LaIr5 deposited on Si(111) by ML-r2SCAN with HSE06 band edges (remark: this method failed a lab check) → electron Schottky barrier 0.56 eV